Estimated by a model fitted to DFT

1. Pm-3m TiRu(111) covered by P-3m1 Sc<sub>2</sub>C(0001): estimated r²SCAN+rVV10 work of separation (WoS) 3.54 J/m²